Estimates for ideal, clean interfaces

Crystal	Theory	Remark	Work of separation [J/m²]
I-42m V₃S(100) covered by P-6m2 MoP(10-10)	surrogate r2SCAN+rVV10	-	3.6
Cmcm ZrSi2(001) on I41/amd Mo2N(001)	surrogate r2SCAN+rVV10	-	2.89
Fm-3m RbBr(100) covered by P2₁/c ZrO₂(11-1)	surrogate r2SCAN+rVV10	-	0.43
F-43m CuI(110) covered by Cmcm ZrSi₂(021)	surrogate r2SCAN+rVV10	this method failed a lab check: work of separation	0.8
R-3 La₄Ti₃O₁₂(10-14) covered by Fm-3m Rh(110)	surrogate r2SCAN+rVV10	this method failed a lab check: work of separation	1.33
Cmcm TiSi₂(010) covered by P6₂22 NbSi₂(10-10)	surrogate r2SCAN+rVV10	-	3.44
Pmn2₁ Te₂SO₇(110) covered by Cmcm HfSi₂(001)	surrogate r2SCAN+rVV10	this method failed a lab check: work of separation	1.5
P4mm PbTiO3(100) on I41/amd ThCl4(101)	surrogate r2SCAN+rVV10	-	0.55